# Values estimated by a neural network for known or invented materials

Calculations on Zr on Cu's site in GdCu3O3 (Pccn) (in the growth that favours it most) with ML-r2SCAN with HSE06 band edges (remark: further charges may be stable) yield a formation energy for E_F in the middle of the band gap of 4.85 eV.
With ML-r2SCAN meta-GGA, we obtain for monoclinic Dy2Mo3O12 (C2/c) an electron effective mass of 3.3 m₀.
With ML-r2SCAN meta-GGA, we obtain for Cu as a dilute alloying solute in beta-W an enthalpy of solution from the pure element of 1.23 eV.
With ML-r2SCAN with HSE06's shift, we obtain for non-crystalline Al0.72Hf0.17Ta0.11O1.695 (remark: a learned potential made the glass; this method failed a lab check) an estimated E_g (Tauc) of 5.22 eV.
With an ML model of a learned potential, we obtain for non-crystalline SiAlSrOxNy (Si:Al:Sr = 59:22:19, O:N = 68:32) a volumetric mass density of 3.10 g/cm3.
With ML-r2SCAN+rVV10, we obtain for a CoSi2(110) contact to single-layer antimonene a work of adhesion W_adh for rigid separation of 1.36 J/m^2.
With ML-r2SCAN+rVV10 with HSE06 band edges, we obtain for rhombohedral CuAlO2(01-12) covered by Sr3P2O8(01-12) a VBO (film relative to the substrate) of -2.56 eV.
With ML-r2SCAN with HSE06 band edges, we obtain for ScPt3 deposited on In2AsP(001) (remark: this method failed a lab check) an n-SBH of -0.04 eV.